Ag1 Pd2 Ti1 in Fm-3m by ML-DFT-r2SCAN → bulk modulus K 163 GPa
Zr<sub>3</sub>Al<sub>3</sub>C<sub>5</sub>(0001) [P6<sub>3</sub>/mmc]/TlF(100) [Pbcm] interface by ML-r2SCAN+rVV10 (remark: this method failed a lab check) → work of separation per unit area 0.86 J/m^2
La2ZnO4 in Pmmm by ML-r2SCAN+U (remark: without LO-TO splitting) → top zone-centre optical mode 646 1/cm
ordered Hg<sub>0.25</sub>Cd<sub>0.75</sub>Se in P-43m, temperature: 300 by ML-DFT-r2SCAN → isotope-pure κ<sub>ph</sub> at T = 300 K, averaged over directions (BTE, r2SCAN) 1.39 W/m·K
Be8 O12 Pd3 S4 Sn1 in P2<sub>1</sub>/c by ML-DFT-r2SCAN → estimated band gap 0.62 eV
Cu1 Ga2 Pd1 in I-4m2 by ML-DFT-r2SCAN → estimated band gap 0.00 eV
ZnSe/Al<sub>0.6875</sub>In<sub>0.3125</sub>P interface grown on GaAs(001) by ML-HSE06 + SOC (remark: this method failed a lab check) → VBO (ZnSe − In<sub>0.3125</sub>Al<sub>0.6875</sub>P) -0.15 eV
NiAl(110) on Ta-ended TaN(10−11) (tungsten carbide structure) by ML-r2SCAN+rVV10 (remark: this method failed a lab check) → interface separation energy 3.60 J/m^2
In9 La8 Pt3 Zn16 Zr4 in P-4m2 by ML-DFT-r2SCAN → estimated band gap 0.00 eV
amorphous Al55Si34La11 oxynitride with 22% N by ML-r2SCAN+rVV10 (remark: a learned potential made the glass) → formation energy relative to the pure elements -2.74 eV/atom
Fe1 Pd2 Zr6 in P-62m by ML-DFT-r2SCAN → formation energy -0.29 eV/atom
Mg(10-11) [P6<sub>3</sub>/mmc]/ZnPdF<sub>6</sub>(0001) [R-3] interface by ML-r2SCAN+rVV10 with HSE06 band edges (remark: this method failed a lab check) → n-type Schottky barrier height 0.42 eV
Sr2ScRh4Sn3 in P-4m2, (100) surface by ML-DFT-r2SCAN → E<sub>vac</sub> − E<sub>F</sub> 3.60 eV
Mg2In2Se5 in P-3m1, neutral Se vacancy, Se-rich by ML-DFT-r2SCAN → formation enthalpy 1.50 eV
Ba2 Bi1 Mo1 O6 in C2/m by ML-r2SCAN+U and HSE06 → static relative permittivity 59.7
amorphous SiO<sub>2</sub>/HfO<sub>2</sub> gate stack with 75% Dy–25% Sn oxide dipole layer by ML-DFT-r2SCAN (remark: a learned potential made the glass; this method failed a lab check; the HfO2 is largely crystalline) → V<sub>th</sub> shift -0.311 V
N8 Nb1 Ti7 in P2/m, neutral N-site vacancy (V<sub>N</sub>), N-rich by ML-DFT-r2SCAN → formation enthalpy 2.52 eV
Be-doped W at 600 K by ML-DFT-r2SCAN → free energy of grain boundary segregation -1.86 eV
Ga1 La2 Pd1 in Amm2 by ML-DFT-r2SCAN → G-modulus 12.0 GPa
Pnma GeSe(100) on F-43m CuI(110) by ML-r2SCAN+rVV10 with HSE06 band edges → VBO (GeSe − CuI) 0.17 eV
I4/m Ga2Te5(121) on P63mc ZnS(10-10) by ML-r2SCAN+rVV10 (remark: this method failed a lab check) → work of separation per unit area 0.49 J/m^2
C1 Cu1 F2 O3 Sr1 in Pbcm, at 300 kelvin by ML-DFT-r2SCAN → κ<sub>lat</sub> without phonon-isotope scattering 1.84 W/m·K
Bi1 Nd2 O2 in Cmce by ML-r2SCAN+rVV10 → formation energy -2.89 eV/atom
V3Ir on β-Ga2O3(001) by ML-DFT-r2SCAN → interface energy 0.64 J/m^2
Ta(110)/Ni<sub>2</sub>B(101) by ML-r2SCAN+rVV10 (remark: this method failed a lab check) → interface separation energy 5.20 J/m^2
Ni16OSe15 in P-6m2 by ML-DFT-r2SCAN → bulk modulus K 106 GPa
DyMo6S8 in R-3, (11-20) surface by ML-DFT-r2SCAN → DFT-r2SCAN adsorption energy of atomic oxygen 0.17 eV
ML MoSSe (S side down) contacted by Ti<sub>2</sub>CCl<sub>2</sub> by ML-r2SCAN+rVV10 with HSE06 band edges (remark: this method failed a lab check) → n-type Schottky barrier height 0.38 eV
CaY2Te4 in Pnma by ML-DFT-r2SCAN → r2SCAN electronic dielectric constant 7.63
melt-quenched amorphous Si–Al–Mg–Y–O (13.7 at.% Si, 12.5 at.% Al, 9.4 at.% Mg, 3.5 at.% Y and 60.9 at.% O) by ML-DFT-r2SCAN (remark: a learned potential made the glass) → energy of formation (E<sub>form</sub>) -3.08 eV/atom
Ba3 Ge2 H2 O6 in R-3m by ML-r2SCAN+rVV10 → electron effective mass 0.99 m_0
Co1 Mn4 Ni2 Os1 Pt2 in P4/mmm by ML-DFT-r2SCAN → bulk modulus K 187 GPa